Estimates from a network trained on simulations for known or invented materials (not first-principles results):

ML-DFT-r2SCAN run on monoclinic gadolinium tungstate finished: largest phonon band gap = 143 1/cm
ML-DFT-r2SCAN run on Ge₃Se₄Sn in Pm finished: largest phonon band gap = 10 1/cm
ML-DFT-r2SCAN run on IO₆ScSr in P312 finished: largest phonon band gap = 64 1/cm
ML-r2SCAN+rVV10 run on barium gadolinium silver telluride (BaGdAgTe₃) in Cmcm finished: largest phonon band gap = 0 1/cm